# Properties predicted by machine learning (not first-principles results)

Compound	Space group	Theory	ωp [eV]
Pt9AuAl2	P4/mmm	ML-DFT (r2SCAN)	4.67
tetragonal tantalum tetratelluride	P4/ncc, tetragonal	ML-DFT (r2SCAN)	2.40
orthorhombic Au4In2SnSb (gold indium tin antimonide)	Fmmm, orthorhombic	ML-DFT (r2SCAN)	8.15
Zr3Co2Ge7Pd3Rh2	I4/mmm	ML-DFT (r2SCAN)	2.87
V3Ga5Ge2C2	P4mm	ML-DFT (r2SCAN)	3.01
orthorhombic Ti11Rh4Zn9 intermetallic	Immm, orthorhombic	ML-DFT (r2SCAN)	1.86
tetragonal Ca2SnN2 (calcium tin nitride)	P-4m2, tetragonal	ML-DFT (r2SCAN)	1.93
Cr3IrRu2	Pnma	ML-DFT (r2SCAN)	3.15
hexagonal MoCo6Ge (molybdenum cobalt germanide)	P-6m2, hexagonal	ML-DFT (r2SCAN)	2.69
Mn6AlGe	P4/mmm	ML-DFT (r2SCAN)	3.08
SrAl2H2	P-3m1	ML-DFT (r2SCAN)	1.19
Sc3Zr4MoN8	P3m1	ML-DFT (r2SCAN)	2.90
monoclinic NiV2Te6 (nickel vanadium telluride)	C2/m, monoclinic	ML-r²SCAN+rVV10	2.03
orthorhombic Y4Mn3Nb3Au2 intermetallic	Immm, orthorhombic	ML-DFT (r2SCAN)	2.31
monoclinic Pt2Ge3Al2	C2/m, monoclinic	ML-DFT (r2SCAN)	4.80
monoclinic La9Zn12Ni4Ir2 intermetallic	Pm, monoclinic	ML-DFT (r2SCAN)	2.48